| formula | space group | method | Poisson's ratio |
|---|---|---|---|
| CaSn₂(PRe₄)₃ | Pna2₁ | ML-r2SCAN+U | 0.298 |
| intermetallic BaAg₂Al₂ | I4/mmm | ML-r²SCAN | 0.325 |
| Nb₄Tl₂V₃MoO₁₄ | Pmmn | ML-r2SCAN+U | 0.279 |
| Th₁₀Mo₃C₂N₃ | Fmmm | ML-r²SCAN | 0.310 |
| intermetallic Zr₃IrGa₅ | P-62m | ML-r²SCAN | 0.257 |
| NbW3Mo2 | Imma | ML-r²SCAN | 0.300 |
| intermetallic Sc₃Fe₃Pd₂₀Ru₅ | P3 | ML-r²SCAN | 0.336 |
| RbSrBO₃ | Pna2₁ | ML-r²SCAN | 0.326 |
| C6H4O2N2 | P-1 | ML-r2SCAN+rVV10 | 0.304 |
| ordered Hg₀.₅Cd₀.₅S | Cm | ML-r2SCAN+rVV10 | 0.389 |
| Ca₅Sb₄S | Immm | ML-r2SCAN+rVV10 | 0.264 |
| SrZnO2 | Pnma | ML-r²SCAN | 0.279 |